Estimated by a model fitted to DFT

2H-MoS₂, interstitial Be adjacent to a substitutional Ca impurity at the Mo site by ML-predicted HSE06 -> pairing energy (> 0 is attractive) for EF at the CBM 1.33 eV
wurtzite GaN (space group P6₃mc, no. 186), missing Ga atom adjacent to a substitutional Nb impurity at the Ga site by estimated HSE06 (remark: shallow levels aren't counted) -> ε(-/2-) − Ev 3.12 eV
baddeleyite (ZrO₂), interstitial Cr adjacent to a substitutional Ca impurity at the Zr site by ML-estimated HSE06 (remark: shallow levels aren't counted) -> ε(2-/3-) − Ev 5.16 eV
β-Ga₂O₃ (space group C2/m, no. 12), vacancy-assisted diffusion of substitutional As on O sites, charge state -1 by ML-r2SCAN -> migration barrier 3.76 eV
α-Al₂O₃, interstitial F adjacent to a substitutional Ti impurity at the Al site by ML-estimated HSE06 -> pairing energy (> 0 is attractive) for (Ti_Al–Fᵢ)• formed from Ti_Al• + Fᵢ× 0.32 eV
C (space group Fd3̄m, no. 227), substitutional P adjacent to substitutional In by ML-HSE06 -> pairing energy (> 0 is attractive) for (In_C–P_C)× formed from In_C′ + P_C• -0.55 eV
alpha-quartz SiO₂, interstitial O adjacent to interstitial C by ML-HSE06 -> pairing energy (> 0 is attractive) for (Cᵢ–Oᵢ)•• formed from Cᵢ•• + Oᵢ× 1.98 eV
HfZrO4 (space group Pc), Na on Zr's site next to Ta on Zr's site, an ordered alloy by ML-estimated HSE06 -> pairing energy (> 0 is attractive) for (Na_Zr–Ta_Zr)′′ formed from Na_Zr′′′ + Ta_Zr• 0.63 eV
zinc-blende GaAs (space group F4̄3m, no. 216), Biᵢ diffusion, charge state +3 by estimated HSE06 -> migration barrier 1.55 eV
hcp Co (space group P6₃/mmc, no. 194), vacancy-assisted diffusion of substitutional F on Co sites by ML-predicted r2SCAN -> migration barrier 0.75 eV
zircon-type HfSiO₄, substitutional Br impurity at the O site adjacent to a substitutional Al impurity at the Hf site by ML-predicted HSE06 (remark: shallow levels aren't counted) -> Ec − ε(+/0) 6.37 eV
zinc-blende GaP (space group F4̄3m, no. 216), Mnᵢ diffusion, charge state +1 by estimated r2SCAN -> migration barrier 0.56 eV